{"formula": "Sn2SrP2", "sg": "Aea2, No. 41", "xc": "ML-r2SCAN+rVV10", "predicted electronic band gap [eV]": 0.3}
{"formula": "PtNiTe3", "sg": "R-3m, No. 166", "case": "(10-10) facet", "xc": "ML-r2SCAN+rVV10", "work function Φ [eV]": 4.8}